Output of a DFT surrogate for possibly hypothetical materials (not first-principles results):

According to ML-r2SCAN with hybrid band edges, the a-Mg0.9Zn0.1O/GaN insulator-semiconductor interface (remark: a learned potential made the glass; this method failed a lab check) has an electron barrier of 0.64 eV.

According to ML-r2SCAN with hybrid band edges, amorphous Si0.5P0.5O1.93N0.21 on 4H-SiC (remark: a learned potential made the glass; this method failed a lab check) has an electron barrier of 3.86 eV.

According to ML-r2SCAN with hybrid band edges, amorphous Al0.6Mg0.4O1.3 on GaN (remark: a learned potential made the glass; this method failed a lab check) has an electron barrier of 2.02 eV.

According to ML-r2SCAN with hybrid band edges, the a-Ge0.6Zr0.4O2/Ga2AsSb insulator-semiconductor interface (remark: a learned potential made the glass; this method failed a lab check) has an electron barrier of 1.81 eV.

At the ML-r2SCAN with hybrid band edges level, the a-Al0.8Ba0.2O1.4/1L-WSe2 insulator-semiconductor interface (remark: a learned potential made the glass; this method failed a lab check) shows an electron barrier of 2.20 eV.

At the ML-r2SCAN with hybrid band edges level, the a-Si0.6Mg0.4O1.6/SiGe insulator-semiconductor interface (remark: a learned potential made the glass; this method failed a lab check) shows an electron barrier of 2.95 eV.

At the ML-r2SCAN with hybrid band edges level, amorphous B0.7Nb0.3O1.8 on GaN (remark: a learned potential made the glass; this method failed a lab check) shows an electron barrier of 1.63 eV.

According to ML-r2SCAN with hybrid band edges, the a-Nb0.7Si0.3O2.35/InGaAs2 insulator-semiconductor interface (remark: a learned potential made the glass; this method failed a lab check) has an electron barrier of 1.63 eV.

At the ML-r2SCAN with hybrid band edges level, the a-PrLuO3/Si insulator-semiconductor interface (remark: a learned potential made the glass; this method failed a lab check; 4f levels left out) shows an electron barrier of 1.72 eV.

At the ML-r2SCAN with hybrid band edges level, amorphous Sm0.9Al0.1O1.09N0.27 on Si (remark: a learned potential made the glass; this method failed a lab check; 4f levels left out) shows an electron barrier of 1.23 eV.

At the ML-r2SCAN with hybrid band edges level, the a-Be0.5Si0.5S1.29N0.14/Si insulator-semiconductor interface (remark: a learned potential made the glass; this method failed a lab check) shows an electron barrier of 1.76 eV.

According to ML-r2SCAN with hybrid band edges, the a-Ta0.9Ga0.1O2.4/1L-MoTe2 insulator-semiconductor interface (remark: a learned potential made the glass; this method failed a lab check) has an electron barrier of 0.51 eV.

At the ML-r2SCAN with hybrid band edges level, the a-SnO1.71N0.19/Ge7Sn insulator-semiconductor interface (remark: a learned potential made the glass; this method failed a lab check) shows an electron barrier of -0.16 eV.

According to ML-r2SCAN with hybrid band edges, the a-Nb0.9Nd0.1O2.4/GaN insulator-semiconductor interface (remark: a learned potential made the glass; this method failed a lab check; 4f levels left out) has an electron barrier of 0.89 eV.

At the ML-r2SCAN with hybrid band edges level, the a-Nb0.9Sc0.1O2.06N0.23/GaN insulator-semiconductor interface (remark: a learned potential made the glass; this method failed a lab check) shows an electron barrier of 0.64 eV.

At the ML-r2SCAN with hybrid band edges level, the a-Si0.6Ge0.4O2/GaSb insulator-semiconductor interface (remark: a learned potential made the glass; this method failed a lab check) shows an electron barrier of 2.61 eV.